# Properties predicted by machine learning for known or invented materials

largely disordered La₃Mg on an amorphous HfO₂ substrate, with 2 interfacial O atoms per nm² by ML-r²SCAN (remark: a learned potential made the glass) -> unrelaxed work of adhesion 3.5 J/m^2
HfCo on an amorphous SiO₂ substrate by ML-r²SCAN (remark: a learned potential made the glass) -> unrelaxed work of adhesion 2.4 J/m^2
crystalline NbTaN2 on amorphous HfO2 by ML-r²SCAN (remark: a learned potential made the glass) -> unrelaxed work of adhesion 1.5 J/m^2
CaV on an amorphous HfO₂ substrate, with 2 interfacial O atoms per nm² by ML-r²SCAN (remark: a learned potential made the glass) -> unrelaxed work of adhesion 3.1 J/m^2
In₃Tc on an amorphous Al₂O₃ substrate by ML-r²SCAN (remark: a learned potential made the glass) -> unrelaxed work of adhesion 0.5 J/m^2
largely disordered Ba₃V on an amorphous HfO₂ substrate, with 7 interfacial O atoms per nm² by ML-r²SCAN (remark: a learned potential made the glass) -> unrelaxed work of adhesion 2.9 J/m^2
crystalline Mo₃Ru on an amorphous Al₂O₃ substrate by ML-r²SCAN (remark: a learned potential made the glass) -> unrelaxed work of adhesion 2.3 J/m^2
LaAl on amorphous HfO2 by ML-r²SCAN (remark: a learned potential made the glass) -> unrelaxed work of adhesion 2.8 J/m^2
Pb₃Pt on an amorphous HfO₂ substrate by ML-r²SCAN (remark: a learned potential made the glass) -> unrelaxed work of adhesion 0.2 J/m^2
BaNb on an amorphous Al₂O₃ substrate by ML-r²SCAN (remark: a learned potential made the glass) -> unrelaxed work of adhesion 2.2 J/m^2
MoSc on amorphous Al2O3 by ML-r²SCAN (remark: a learned potential made the glass) -> unrelaxed work of adhesion 3.8 J/m^2
Ta₃Sr on an amorphous SiO₂ substrate by ML-r²SCAN (remark: a learned potential made the glass) -> unrelaxed work of adhesion 2.3 J/m^2
largely disordered La on an amorphous Al₂O₃ substrate by ML-r²SCAN (remark: a learned potential made the glass) -> unrelaxed work of adhesion 3.7 J/m^2
TiFe on an amorphous Al₂O₃ substrate by ML-r²SCAN (remark: a learned potential made the glass) -> unrelaxed work of adhesion 3.2 J/m^2
largely disordered W3La on amorphous HfO2 with 7 O/nm² between them by ML-r²SCAN (remark: a learned potential made the glass) -> unrelaxed work of adhesion 3.1 J/m^2
CdPb on an amorphous Al₂O₃ substrate by ML-r²SCAN (remark: a learned potential made the glass) -> unrelaxed work of adhesion 0.3 J/m^2
crystalline AlMo on amorphous Al2O3 by ML-r²SCAN (remark: a learned potential made the glass) -> unrelaxed work of adhesion 2.0 J/m^2
Ti₃Zr on an amorphous HfO₂ substrate by ML-r²SCAN (remark: a learned potential made the glass) -> unrelaxed work of adhesion 4.1 J/m^2
Tc₃Mg on an amorphous Al₂O₃ substrate by ML-r²SCAN (remark: a learned potential made the glass) -> unrelaxed work of adhesion 2.0 J/m^2
crystalline Ir₃Sc on an amorphous SiO₂ substrate by ML-r²SCAN (remark: a learned potential made the glass) -> unrelaxed work of adhesion 2.1 J/m^2
Ga₃Ir on an amorphous ZrO₂ substrate by ML-r²SCAN (remark: a learned potential made the glass) -> unrelaxed work of adhesion 1.0 J/m^2
MnTi on an amorphous Al₂O₃ substrate, with 4.5 interfacial O atoms per nm² by ML-r²SCAN (remark: a learned potential made the glass) -> unrelaxed work of adhesion 2.9 J/m^2
crystalline Cr₃Al on an amorphous Al₂O₃ substrate by ML-r²SCAN (remark: a learned potential made the glass) -> unrelaxed work of adhesion 2.3 J/m^2
crystalline TiMoN₂ on an amorphous ZrO₂ substrate by ML-r²SCAN (remark: a learned potential made the glass) -> unrelaxed work of adhesion 2.1 J/m^2